Estimates for ideal, clean interfaces

According to ML-r2SCAN+rVV10, HgCdO2(100)/V2O5(001) has a work of separation (WoS) of 0.55 J m⁻².

According to ML-r2SCAN+rVV10, Ni2In3(01-11)/Ni5Ge3(100) has a work of separation (WoS) of 2.6 J m⁻².

At the ML-r2SCAN+rVV10 level, P4/mcc NbTe4(110) on P63/mmc Be(0001) shows a work of separation (WoS) of 0.53 J m⁻².

At the ML-r2SCAN+rVV10 level, Ga(100)/TiRu(111) shows a work of separation (WoS) of 4.19 J m⁻².

At the ML-r2SCAN+rVV10 level, Sb2Te(0001)/Mg(0001) shows a work of separation (WoS) of 0.64 J m⁻².

At the ML-r2SCAN+rVV10 level, Ti6Ge5(010)/Ba3SnO(110) shows a work of separation (WoS) of 1.59 J m⁻².

According to ML-r2SCAN+rVV10, ThSe(100)/ZnTe(110) (remark: this method failed a lab check: work of separation) has a work of separation (WoS) of 0.73 J m⁻².

According to ML-r2SCAN+rVV10, Cmcm CaSO4(100) on P63mc InN(0001)A has a work of separation (WoS) of 0.87 J m⁻².

According to ML-r2SCAN+rVV10, Ti3B4(001)/Pd3Sn(110) has a work of separation (WoS) of 3.76 J m⁻².

At the ML-r2SCAN+rVV10 level, ErMg(111)/PtIn2(110) shows a work of separation (WoS) of 2.72 J m⁻².

According to ML-r2SCAN+rVV10, CuTe(001)/K2Se(111) (remark: this method failed a lab check: work of separation) has a work of separation (WoS) of 0.22 J m⁻².

At the ML-r2SCAN+rVV10 level, ZrMo2(100)/TiO2(112) (I4_1/amd) (remark: this method failed a lab check: work of separation) shows a work of separation (WoS) of 2.72 J m⁻².

At the ML-r2SCAN+rVV10 level, Pnma ZrPtGe(001) on P6/mmm YSi2(11-20) shows a work of separation (WoS) of 2.8 J m⁻².

According to ML-r2SCAN+rVV10, a Cu3Au(111) coating on FeB-structured HfSi(111) (remark: this method has passed no lab check, and failed one on pairs that react) has an interfacial cleavage energy of 2.82 J m⁻².

According to ML-r2SCAN+rVV10, AlTi4N3(0001)/RbLuS2(0001) (remark: this method failed a lab check: work of separation) has a work of separation (WoS) of 0.38 J m⁻².

At the ML-r2SCAN+rVV10 level, MoB(001)/Na2PtO2(011) (remark: this method failed a lab check: work of separation) shows a work of separation (WoS) of 0.88 J m⁻².

According to ML-r2SCAN+rVV10, V2B3(010)/TaN(10-11) (P-6m2) has a work of separation (WoS) of 4.5 J m⁻².

According to ML-r2SCAN+rVV10, In(110)/CdF2(111) (remark: this method failed a lab check: work of separation) has a work of separation (WoS) of 0.49 J m⁻².

At the ML-r2SCAN+rVV10 level, Ta(110)/Cu3TaS4(110) (remark: this method failed a lab check: work of separation) shows a work of separation (WoS) of 2.47 J m⁻².

According to ML-r2SCAN+rVV10, an Y(0001) coating on rock salt-structured ZrN(001) (remark: this method has passed no lab check, and failed one on pairs that react) has an interfacial cleavage energy of 2.39 J m⁻².

According to ML-r2SCAN+rVV10, TbN(100)/HfS3(001) has a work of separation (WoS) of 0.89 J m⁻².

At the ML-r2SCAN+rVV10 level, CuTe(001)/ZnO(10-10) (remark: this method failed a lab check: work of separation) shows a work of separation (WoS) of 0.42 J m⁻².

At the ML-r2SCAN+rVV10 level, a Na(110) coating on In2O3(01−12) (corundum type) (remark: this method failed a lab check: a work of adhesion's change between two substrates) shows an interfacial cleavage energy of 1.32 J m⁻².

According to ML-r2SCAN+rVV10, Ta5Ge3(110)/HoHg(111) has a work of separation (WoS) of 3.08 J m⁻².